Within ML-r2SCAN+rVV10 with HSE06 band edges, cubic Cs2GeF6(110) on orthorhombic SnS(100) is found to have a valence-band offset (Cs2GeF6 minus SnS) of -5.67 eV.

cubic CaO(100) on orthorhombic KAs(001) was studied in ML-r2SCAN+rVV10 with HSE06 band edges, where its valence-band offset (CaO minus KAs) equals -2.56 eV.

Within ML-r2SCAN+rVV10 with HSE06 band edges, cubic BaO(100) on spinel MgSc2S4(110) is found to have a valence-band offset (BaO minus MgSc2S4) of 0.83 eV.

Pmn21 Cu2MgSiSe4(010) on I4mm Pb2ZrTiO6(110) [perovskite (100)] was studied in ML-r2SCAN+rVV10 with HSE06 band edges, where its valence-band offset (Cu2MgSiSe4 minus Pb2ZrTiO6) equals 0.84 eV.